Estimates for ideal, clean interfaces

1. cubic CoSi2(111)/A15 Nb3Au(111): surrogate r2SCAN+rVV10 interface separation energy 4.15 J/m^2
2. tetragonal Bi2O2Se(103)/rhombohedral B6As(10-11): surrogate r2SCAN+rVV10 interface separation energy 1.8 J/m^2